Predictions of a model fitted to DFT for materials that may not exist (not first-principles results).

BaNaIO6 in P312
functional: ML-r²SCAN
integrated IR intensity (strongest peak): 1522 km/mol